Estimated by a model fitted to DFT

| formula | symmetry | system | functional | remark | result |
|---|---|---|---|---|---|
| C | Fd-3m | Cr_i-H_i pair | ML-estimated HSE06 | - | binding energy for all-neutral constituents 3.53 eV |
| α-Al2O3 | - | nearest-neighbor pair of a K atom occupying an Al site and a Hf_Al substitution | ML-HSE06 | shallow levels aren't counted | +1/0 thermodynamic level (from VBM) 1.37 eV |
| ZrSiO4 | I41/amd | Cu interstitial paired with a Mn interstitial | ML-HSE06 | - | energy gain upon Cu_i(+1) + Mn_i(+1) → Cu_i–Mn_i(+2) 0.22 eV |
| monoclinic HfO2 | P21/c | one Cu atom in an interstitial position directly beside the Hf_i defect | ML-predicted HSE06 | - | E_B (neutral) 1.53 eV |